{"compound": "AgAl5Se8", "space_group": "P-42m, no. 111", "system": "at a temperature of 300 K", "method": "ML-r²SCAN+rVV10", "percent of lattice heat conduction due to interband phonon tunneling": 4.5}
{"compound": "Li3Y3TiP12O38", "space_group": "Pna21", "system": "at 300 K", "method": "ML-r²SCAN", "percent of lattice heat conduction due to interband phonon tunneling": 38.5}
{"compound": "Sm3IrO7", "space_group": "Amm2", "system": "at 300 K", "method": "ML-r²SCAN", "percent of lattice heat conduction due to interband phonon tunneling": 16.2}
{"compound": "SrMgTe2", "space_group": "P4/mmm", "system": "at 300 K", "method": "ML-r²SCAN+rVV10", "percent of lattice heat conduction due to interband phonon tunneling": 9.7}
{"compound": "Be2Sb2O7", "space_group": "C2/m, no. 12", "system": "at a temperature of 300 K", "method": "ML-r²SCAN", "percent of lattice heat conduction due to interband phonon tunneling": 1.9}
{"compound": "CoTiO3", "space_group": "R3c, no. 161", "system": "at a temperature of 300 K", "method": "ML-r²SCAN+U", "percent of lattice heat conduction due to interband phonon tunneling": 4.7}
{"compound": "Y2ZnMnO6", "space_group": "R3, no. 146", "system": "at a temperature of 300 K", "method": "ML-r²SCAN+U", "percent of lattice heat conduction due to interband phonon tunneling": 10.2}
{"compound": "CaSbS2Br", "space_group": "Pnma, no. 62", "system": "at a temperature of 300 K", "method": "ML-r²SCAN+rVV10", "percent of lattice heat conduction due to interband phonon tunneling": 19.2}
{"compound": "Cs3Rb9Ag12Sb8", "space_group": "R-3m", "system": "at 300 K", "method": "ML-r²SCAN+rVV10", "percent of lattice heat conduction due to interband phonon tunneling": 29.5}
{"compound": "Si3Ge2Te2Se3O5", "space_group": "Pm", "system": "at 300 K", "method": "ML-r²SCAN+rVV10", "percent of lattice heat conduction due to interband phonon tunneling": 5.6}
{"compound": "LaC3N5", "space_group": "P2_12_12_1, no. 19", "system": "at a temperature of 300 K", "method": "ML-r²SCAN", "percent of lattice heat conduction due to interband phonon tunneling": 21.0}
{"compound": "NiPtF6", "space_group": "P2_1/c, no. 14", "system": "at a temperature of 300 K", "method": "ML-r²SCAN", "percent of lattice heat conduction due to interband phonon tunneling": 4.1}
{"compound": "RbNaCaLu4O8", "space_group": "P2/c, no. 13", "system": "at a temperature of 300 K", "method": "ML-r²SCAN", "percent of lattice heat conduction due to interband phonon tunneling": 6.8}
{"compound": "KCaZn2(BO3)2F", "space_group": "P-31c", "system": "at 300 K", "method": "ML-r²SCAN", "percent of lattice heat conduction due to interband phonon tunneling": 24.4}
{"compound": "Ca2Mg2As2O", "space_group": "I4/mmm, no. 139", "system": "at a temperature of 300 K", "method": "ML-r²SCAN", "percent of lattice heat conduction due to interband phonon tunneling": 2.7}
{"compound": "Sr2Cu(HSO3)2(SO3)2", "space_group": "P-1, no. 2", "system": "at a temperature of 300 K", "method": "ML-r²SCAN", "percent of lattice heat conduction due to interband phonon tunneling": 18.4}
{"compound": "TaTiS4", "space_group": "P1, no. 1", "system": "at a temperature of 300 K", "method": "ML-r²SCAN+U", "percent of lattice heat conduction due to interband phonon tunneling": 1.4}
{"compound": "Li8Nb2Ni4H4O15", "space_group": "P-3c1, no. 165", "system": "at a temperature of 300 K", "method": "ML-r²SCAN+U", "percent of lattice heat conduction due to interband phonon tunneling": 20.1}
{"compound": "BeGaAlTe4", "space_group": "I-4, no. 82", "system": "at a temperature of 300 K", "method": "ML-r²SCAN", "percent of lattice heat conduction due to interband phonon tunneling": 0.5}
{"compound": "GaVH6", "space_group": "C222_1, no. 20", "system": "at a temperature of 300 K", "method": "ML-r²SCAN+U", "percent of lattice heat conduction due to interband phonon tunneling": 7.7}
{"compound": "AsO", "space_group": "P-1", "system": "at 300 K", "method": "ML-r²SCAN+rVV10", "percent of lattice heat conduction due to interband phonon tunneling": 7.6}
{"compound": "AgRuCl6", "space_group": "R-3, no. 148", "system": "at a temperature of 300 K", "method": "ML-r²SCAN+rVV10", "percent of lattice heat conduction due to interband phonon tunneling": 12.9}
{"compound": "Tl7Co8SnF25", "space_group": "I-43m", "system": "at 300 K", "method": "ML-r²SCAN+U", "percent of lattice heat conduction due to interband phonon tunneling": 50.8}
{"compound": "Al2TeAsCCl3", "space_group": "P6_3mc, no. 186", "system": "at a temperature of 300 K", "method": "ML-r²SCAN+rVV10", "percent of lattice heat conduction due to interband phonon tunneling": 3.6}